This document contains no calculations or measurements, only machine-learned estimates of what each named method would give. Some random noise has been added.

[estimated HSE06] The neutral binding energy (referenced to the two isolated neutral defects, positive if pairing is favoured) for the C interstitial adjacent to the Hf_i defect in GeO2 (P3121) is about 1.8 eV.
The estimated HSE06 result for the neutral binding energy (referenced to the two isolated neutral defects, positive if pairing is favoured) of a complex of the S interstitial and Si at a site normally held by As at nearest-neighbour separation in GaAs (F-43m) is about 0.7 eV.
The estimated HSE06 data give the neutral-pair binding energy (positive when the pair is more stable than its separate neutral parts) for a single Cl atom replacing N as a nearest neighbour of an extra Ta atom between lattice sites in cubic BN as 1.1 eV.
Estimated HSE06 predicts the pair binding energy (energy of the isolated neutral defects minus that of the neutral pair) for α-Al2O3 containing interstitial N and N at a site normally held by O as nearest neighbours to be 2.4 eV.
As for the Al vacancy in LaAlO3 after capturing the Co_i defect (remark: all defects neutral), the defect-defect binding energy with estimated HSE06 comes out at about 8.48 eV.
In the case of a vacancy on the Ti sublattice in the first coordination shell of the B-on-Ti substitution in rutile TiO2 (remark: all defects neutral), the binding energy from estimated HSE06 is about -0.65 eV.
Estimated HSE06 puts the binding energy (neutral pair relative to its separate neutral parts, positive if bound) for the first-neighbour pair formed by an extra H atom between lattice sites and B at an interstitial site in rhombohedral LaAlO3 at about 2.40 eV.
Checked the estimated HSE06 defect-pair binding energy (all species neutral, positive for attraction) for zinc-blende GaP containing the Ta_i defect and the Li_i defect as nearest neighbours and got about 0.7 eV.
Applied to a defect pair in α-quartz SiO2 with one vanadium atom in place of a host Si atom next to substitutional Sc on the Si site, estimated HSE06 gives the pair binding energy (energy of the isolated neutral defects minus that of the neutral pair) as 6.0 eV.
With exchange and correlation described by estimated HSE06, the pair binding strength (energy by which the neutral pair lies below its separate neutral constituents) for O substituting for P adjacent to an extra Ag atom between lattice sites in zinc-blende GaP is 0.8 eV.
Turning to the first-neighbour pair formed by Si at a site normally held by S and the Pd-on-W substitution in bulk 2H-WS2, the estimated HSE06 neutral-state binding energy amounts to about 1.4 eV.
Our estimated HSE06 estimate of the pair dissociation energy (energy needed to split the neutral pair into isolated neutral defects) for zinc-blende GaSb containing Li at a site normally held by Ga and an interstitial Cr atom as nearest neighbours is about 1.28 eV.
Estimated HSE06 | a complex of a single Hf interstitial and a single Bi atom replacing O at nearest-neighbour separation in quartz-type GeO2 | pairing energy (isolated neutral defects minus neutral pair, positive if bound) | 1.38 eV
Q: What is the estimated HSE06 pair binding strength (energy by which the neutral pair lies below its separate neutral constituents) for the first-neighbour pair formed by one H atom in an interstitial position and substitutional Li on the Si site in 3C-SiC? A: 3.9 eV.
The estimated HSE06 functional places the binding energy (neutral pair relative to its separate neutral parts, positive if bound) for the Si-on-S substitution paired with a vacant Zn site at nearest-neighbour distance in zinc-blende ZnS at 2.11 eV.
For N on the O sublattice adjacent to substitutional S on the O site in cuprite Cu2O (remark: all defects neutral), estimated HSE06 gives the defect-pair binding energy as 0.15 eV.
Using estimated HSE06, we find that the binding energy for hexagonal La2O3 containing the Mo-on-La substitution and interstitial Pd as nearest neighbours (remark: all defects neutral) is 1.8 eV.
As for the Na_i defect in the first coordination shell of substitutional Bi on the O site in Si2N2O, the neutral-pair binding energy with estimated HSE06 comes out at 3.1 eV.
